# A fitted model's guesses for known or invented materials (not first-principles results)

the KTa0.5Sb0.5O3/LaAl0.5Y0.5O3 heterojunction grown on SrTiO3(001) was studied in an ML model of a dielectric-dependent hybrid+SOC (remark: this method failed a lab check), where its hole barrier from the first layer into the second equals -0.51 eV.

the KTaO3/BiAlO3 heterojunction grown on SrTiO3(001) was studied in an ML model of a dielectric-dependent hybrid+SOC (remark: this method failed a lab check), where its hole barrier from the first layer into the second equals -0.76 eV.

the K0.5Ag0.5NbO3/SrSn0.5Ti0.5O3 heterojunction grown on BaTiO3(001) was studied in an ML model of a dielectric-dependent hybrid+SOC (remark: this method failed a lab check), where its hole barrier from the first layer into the second equals 0.67 eV.

Within an ML model of a dielectric-dependent hybrid+SOC, the LaGa0.5Sc0.5O3/K0.5Ag0.5NbO3 heterojunction grown on PbHf0.75Ti0.25O3(001) (remark: this method failed a lab check) is found to have a hole barrier from the first layer into the second of -0.43 eV.

the β-Al0.5In0.25Ga1.25O3/β-Al1.25In0.5Ga0.25O3 heterojunction grown on β-In0.5Ga1.5O3(010) was studied in an ML model of a dielectric-dependent hybrid+SOC (remark: this method failed a lab check), where its hole barrier from the first layer into the second equals 0.27 eV.

Within an ML model of a dielectric-dependent hybrid+SOC, KTaO3/Ba0.5Ca0.5Sn0.75Ti0.25O3 on SrTiO3(001) (remark: this method failed a lab check) is found to have a hole barrier from the first layer into the second of 0.18 eV.

Within an ML model of a dielectric-dependent hybrid+SOC, Sr0.5Ca0.5TiO3/Sr0.5Pb0.5Zr0.75Ti0.25O3 on KTaO3(001) (remark: this method failed a lab check) is found to have a hole barrier from the first layer into the second of -0.79 eV.

the BiScO3/PbHf0.5Ti0.5O3 heterojunction grown on Ba0.5Sr0.5HfO3(001) was studied in an ML model of a dielectric-dependent hybrid+SOC (remark: this method failed a lab check), where its hole barrier from the first layer into the second equals -0.19 eV.

Within an ML model of a dielectric-dependent hybrid+SOC, the PbZrO3/LaGa0.5In0.5O3 heterojunction grown on LaAl0.5Ga0.5O3(001) (remark: this method failed a lab check) is found to have a hole barrier from the first layer into the second of 1.06 eV.

the KTa0.5Sb0.5O3/Ca0.5Pb0.5Hf0.5Ti0.5O3 heterojunction grown on LSAT(001) was studied in an ML model of a dielectric-dependent hybrid+SOC (remark: this method failed a lab check), where its hole barrier from the first layer into the second equals -1.93 eV.

the SrZr0.25Ge0.75O3/KTaO3 heterojunction grown on LiSbO3(001) was studied in an ML model of a dielectric-dependent hybrid+SOC (remark: this method failed a lab check), where its hole barrier from the first layer into the second equals 0.24 eV.

the Ba0.5Sr0.5TiO3/Na0.5Ag0.5TaO3 heterojunction grown on LaGaO3(001) was studied in an ML model of a dielectric-dependent hybrid+SOC (remark: this method failed a lab check), where its hole barrier from the first layer into the second equals -0.18 eV.

Within an ML model of a dielectric-dependent hybrid+SOC, the NaNb0.5Sb0.5O3/LaAlO3 heterojunction grown on Sr0.5Pb0.5Zr0.5Ti0.5O3(001) (remark: this method failed a lab check) is found to have a hole barrier from the first layer into the second of -0.34 eV.

Within an ML model of a dielectric-dependent hybrid+SOC, the BiGaO3/BiAlO3 heterojunction grown on KNbO3(001) (remark: this method failed a lab check) is found to have a hole barrier from the first layer into the second of 0.30 eV.

the LaGa0.75Sc0.25O3/KNbO3 heterojunction grown on AgTa0.75Nb0.25O3(001) was studied in an ML model of a dielectric-dependent hybrid+SOC (remark: this method failed a lab check), where its hole barrier from the first layer into the second equals -0.04 eV.

the PbTiO3/LaAl0.5Sc0.5O3 heterojunction grown on SrZr0.5Hf0.5O3(001) was studied in an ML model of a dielectric-dependent hybrid+SOC (remark: this method failed a lab check), where its hole barrier from the first layer into the second equals 1.08 eV.

the K0.5Ag0.5NbO3/SrHfO3 heterojunction grown on BaTiO3(001) was studied in an ML model of a dielectric-dependent hybrid+SOC (remark: this method failed a lab check), where its hole barrier from the first layer into the second equals 0.79 eV.

Sr0.5Pb0.5TiO3/YAl0.5Sc0.5O3 on BaSnO3(001) was studied in an ML model of a dielectric-dependent hybrid+SOC (remark: this method failed a lab check), where its hole barrier from the first layer into the second equals 0.86 eV.

Within an ML model of a dielectric-dependent hybrid+SOC, β-Al1.5In0.5O3/β-Al0.75In0.5Ga0.75O3 on β-Al1.25In0.5Ga0.25O3(−201) (remark: this method failed a lab check) is found to have a hole barrier from the first layer into the second of -0.36 eV.

the NaTaO3/NaNbO3 heterojunction grown on LaScO3(001) was studied in an ML model of a dielectric-dependent hybrid+SOC (remark: this method failed a lab check), where its hole barrier from the first layer into the second equals -0.19 eV.

Within an ML model of a dielectric-dependent hybrid+SOC, the NaTaO3/BaHf0.25Ti0.75O3 heterojunction grown on Ba0.5Sr0.5HfO3(001) (remark: this method failed a lab check) is found to have a hole barrier from the first layer into the second of -0.04 eV.

Within an ML model of a dielectric-dependent hybrid+SOC, the KTaO3/NaNbO3 heterojunction grown on GdScO3(001) (remark: this method failed a lab check) is found to have a hole barrier from the first layer into the second of -0.17 eV.

the K0.5Na0.5Ta0.5Sb0.5O3/NaNbO3 heterojunction grown on SrHf0.5Sn0.5O3(001) was studied in an ML model of a dielectric-dependent hybrid+SOC (remark: this method failed a lab check), where its hole barrier from the first layer into the second equals -0.52 eV.

Within an ML model of a dielectric-dependent hybrid+SOC, Ba0.5Pb0.5HfO3/BaZrO3 on SrZr0.75Sn0.25O3(001) (remark: this method failed a lab check) is found to have a hole barrier from the first layer into the second of 0.78 eV.

Within an ML model of a dielectric-dependent hybrid+SOC, β-Al0.5Ga1.5O3/β-Al1.25Ga0.75O3 on β-In0.25Ga1.75O3(010) (remark: this method failed a lab check) is found to have a hole barrier from the first layer into the second of 0.15 eV.

the PbSnO3/BaSn0.5Ge0.5O3 heterojunction grown on Ba0.5Pb0.5ZrO3(001) was studied in an ML model of a dielectric-dependent hybrid+SOC (remark: this method failed a lab check), where its hole barrier from the first layer into the second equals 0.45 eV.

the β-Ga2O3/β-Al1.5Ga0.5O3 heterojunction grown on β-In0.25Ga1.75O3(001) was studied in an ML model of a dielectric-dependent hybrid+SOC (remark: this method failed a lab check), where its hole barrier from the first layer into the second equals 0.28 eV.

the LaScO3/BaTiO3 heterojunction grown on SrTiO3(001) was studied in an ML model of a dielectric-dependent hybrid+SOC (remark: this method failed a lab check), where its hole barrier from the first layer into the second equals -0.20 eV.

the PbZrO3/LaGa0.5In0.5O3 heterojunction grown on LaAlO3(001) was studied in an ML model of a dielectric-dependent hybrid+SOC (remark: this method failed a lab check), where its hole barrier from the first layer into the second equals 1.08 eV.

Within an ML model of a dielectric-dependent hybrid+SOC, the PbTiO3/KNbO3 heterojunction grown on AgNbO3(001) (remark: this method failed a lab check) is found to have a hole barrier from the first layer into the second of 1.07 eV.

the NaTa0.5Nb0.5O3/BaTiO3 heterojunction grown on YSc0.25In0.75O3(001) was studied in an ML model of a dielectric-dependent hybrid+SOC (remark: this method failed a lab check), where its hole barrier from the first layer into the second equals -0.26 eV.

AlScO3/SrZr0.25Sn0.75O3 on LaInO3(001) was studied in an ML model of a dielectric-dependent hybrid+SOC (remark: this method failed a lab check), where its hole barrier from the first layer into the second equals 0.58 eV.